Calculated results with some random noise added

{"formula": "tetragonal GeO2", "case": "aluminum incorporated on the germanium sublattice next to gallium incorporated on the germanium sublattice", "xc": "approximate HSE06", "E_bind (Al_Ge[0] + Ga_Ge[−1] → (Al_Ge–Ga_Ge)[−1], > 0 is attractive) [eV]": 0.26}
{"formula": "zinc-blende ZnSe", "case": "vacancy-mediated nitrogen diffusion on the selenium sublattice, 1+ charge state", "xc": "approximate HSE06", "barrier to long-range migration in three dimensions [eV]": 2.84}
{"formula": "sapphire (Al2O3)", "case": "carbon incorporated on the aluminum sublattice next to calcium incorporated on the aluminum sublattice", "xc": "approximate HSE06", "E_bind (neutral pair from neutral constituents, > 0 is attractive) [eV]": 4.71}
{"formula": "HfZrO4", "sg": "Pc, No. 7", "case": "carbon incorporated on the oxygen sublattice next to carbon incorporated on the oxygen sublattice, an ordered alloy", "xc": "approximate HSE06", "remark": "the host may rearrange around C_O–C_O(+6); C_O–C_O(+6) may not be converged; a level of C_O–C_O may be missing", "(+6/+4) thermodynamic transition level above the valence band edge [eV]": 2.21}
{"formula": "ordered zinc-blende InGaAs2", "case": "diffusion of interstitial ruthenium, 1+ charge state, unpaired electrons: 1", "xc": "approximate HSE06", "remark": "The search reached its limit of time before it had tried every likely hop, so a lower path is likelier than usual", "barrier to migration along the (0 0 1) plane [eV]": 0.69}
{"formula": "monoclinic HfO2", "sg": "P21/c, No. 14", "case": "aluminum incorporated on the hafnium sublattice next to tin incorporated on the hafnium sublattice", "xc": "approximate HSE06", "remark": "the host may rearrange around Al_Hf–Sn_Hf(+1); the host may rearrange around Al_Hf(+1)", "E_bind (Fermi level at the host's own trapped hole's level, > 0 is attractive) [eV]": 0.04}
{"formula": "wurtzite ZnO", "case": "diffusion of interstitial tin, 4+ charge state", "xc": "approximate r²SCAN", "remark": "r2SCAN's barrier changed by +0.32 eV from the smaller supercell to the larger, so it may not be converged in the cell's size; In r2SCAN another form that isn't compact lies up to 0.3 eV below the one that the barrier counts from", "barrier to migration along the (0 0 1) plane [eV]": 1.83}
{"formula": "cubic GaAs", "case": "silicon incorporated on the arsenic sublattice next to an arsenic-site vacancy", "xc": "approximate HSE06", "remark": "v_As can rearrange into a lower defect", "E_bind (Fermi level in the middle of the gap, > 0 is attractive) [eV]": 0.38}